These calculated values have been blurred a little, so none is exact.

As for the (H_i + H_i) complex in zircon-type HfSiO4, the pair binding energy (neutral defects, positive means attraction) with approximate HSE06 comes out at 4.28 eV.
Note on As on N's site next to Li on Ga's site in wurtzite GaN (P63mc) (remark: As_N–Li_Ga can rearrange into a lower defect): pair binding energy (neutral defects, positive means attraction) with approximate HSE06 is about 2.51 eV.
The short answer is that the approximate HSE06 pair binding energy (neutral defects, positive means attraction) for the (Ti_Hf + B_Si) complex in zircon-type HfSiO4 is 0.0 eV.
Estimated pair binding energy (neutral defects, positive means attraction) for the (Ga_Sn + F_O) complex in rutile SnO2 (approximate HSE06): about 2.8 eV.
The predicted pair binding energy (neutral defects, positive means attraction) for the (V_Al + La_Al) complex in sapphire (Al2O3) (remark: La_Al–v_Al(0) can rearrange into a lower defect; the host may rearrange around La_Al–v_Al(0); La_Al–v_Al can rearrange into a lower defect; v_Al can rearrange into a lower defect), using approximate HSE06, is about 2.45 eV.
If approximate HSE06 is used for Cu on Ga's site next to Se on As's site in zinc-blende GaAs (F-43m), the resulting pair binding energy (neutral defects, positive means attraction) is about 2.1 eV.
